Estimates for ideal, clean interfaces

orthorhombic PtSi(100)/cubic TiPtSn(110) interface by estimated r²SCAN+rVV10 (remark: this method failed a lab check: work of separation) => ideal work of separation (W_sep) 2.98 J/m2
orthorhombic TcP3(100)/rhombohedral CuRhO2(10-14) interface by estimated r²SCAN+rVV10 => ideal work of separation (W_sep) 1.98 J/m2
hexagonal NdGa2(10-11)/tetragonal ZrAl3(001) interface by estimated r²SCAN+rVV10 => ideal work of separation (W_sep) 2.26 J/m2
cubic Fe(110)/hexagonal Sc2O2S(0001) interface by estimated r²SCAN+rVV10 (remark: this method failed a lab check: work of separation) => ideal work of separation (W_sep) 1.46 J/m2